Predictions of a model fitted to DFT for real and hypothetical materials (not calculations)

- LaZr<sub>2</sub>Sc<sub>2</sub>Bi<sub>4</sub> intermetallic (I-4): ML-r2SCAN+rVV10 bulk modulus 75 GPa
- CaAl<sub>3</sub>BTe<sub>4</sub>O<sub>15</sub> (Pc): ML-r2SCAN and r2SCAN+rVV10 static permittivity 11.1
- thallium yttrium molybdenum oxide TlYMo<sub>2</sub>O<sub>8</sub> (P-3m1), Y monovacancy: ML-r2SCAN with HSE06 band edges (remark: further charges may be stable) transition level above valence band (+1/0) 1.17 eV
- Li<sub>2</sub>CdO<sub>2</sub>I<sub>2</sub> (C2/m): ML-HSEsol (remark: without LO-TO splitting) top optical phonon 732 cm-1
- Sc2Au17 (R-3m), (0001) surface: ML-r²SCAN surface energy 0.87 J/m2
- W3Rh on amorphous Al2O3: ML-r²SCAN (remark: a learned potential made the glass; this method failed a lab check) effective work function 4.26 eV
- amorphous Se56Ga35W9 oxide: ML-r2SCAN with HSE06's shift (remark: a learned potential made the glass; this method failed a lab check) estimated Tauc gap 4.43 eV
- Pnma NiSi(111) on Fm-3m ZrO2(111), fit 2: ML-r2SCAN+rVV10 with HSE06 band edges (remark: this method failed a lab check) electron barrier 1.26 eV